Machine-learning estimates, not calculations

Within surrogate HSE06, substitutional magnesium on the silicon sublattice paired with an extra, interstitial cobalt atom in Si2N2O (Cmc21) (remark: shallow levels aren't counted) is found to have a +1/0 charge-state transition energy above the VBM of 1.19 eV.

Within ML-predicted HSE06, the first-neighbour pair formed by substitutional P on the Ga site and a single N interstitial in wurtzite GaN is found to have an energy gain upon P_Ga(+2) + N_i(-1) → P_Ga–N_i(+1) of 2.54 eV.

Cu on O's site next to F on O's site in Cu2O (Pn-3m) was studied in estimated HSE06, where its energy released by the reaction Cu_O(+1) + F_O(-1) → Cu_O–F_O(0) equals 0.81 eV.

The F_Ta-V_Ta pair in WC-type TaN was studied in ML-predicted r2SCAN, where its kinetic barrier to long-range diffusion equals 3.8 eV.